Estimates, from a fitted model

Columns: ML-estimated static dielectric constant ε(0); ML-estimated Debye characteristic temperature [kelvin]; ML-estimated highest optical phonon frequency [cm-1]
Zn4N2S9 (#165): 10 280 1024
Gd2CuS4: 17 270 349
Tl2RbBr3: 16 110 100
Ba2EuO5Sc: 20 350 665
AlP3PbO10: 12 430 1238
Fe2.84Al0.068Sc0.012O4: 22 550 659
Mg0.5Mn0.5O: 13 670 470
Sr2GeO4: 11 400 793
BaMg2Ti4Cu3O14: 30 520 797
RuAg2BaO4: 14 240 640
Ti2SO6: 22 450 1117
ScInO3 (#62): 21 520 654
Mg0.4Cu0.6Ti2O5: 22 590 815
Ca2MgGe2O7: 13 370 843
Lu1.8Gd0.2O3: 13 390 643
TiTaYbS6: 44 250 397
I0.05Tc1.95O7: 7.8 240 1070
Ba0.24Pb0.76MnO3: 47 340 659
Bi2Ca2Se2S3: 49 220 264
Na0.4Y0.6TaO4: 23 420 874
Ti0.11Sn0.89PbO3: 90 340 747
Ca5C3S6O29: 6.6 390 1530
V2AgO5: 17 360 938
AlLaBaO4: 19 410 764
HgBa2Ge2O7: 10 290 838
Sr3FeHO4: 15 350 1450
TaZrHoO6 (#60): 23 450 857
ZnBaCsAs5O15: 8.0 330 980
AsCl5: 4.6 150 470
PbTi0.49Sn0.51O3: 800 310 697
Fe2SrB2O7 (#167): 12 470 1287
Cu3Se4Br2O10: 9 240 835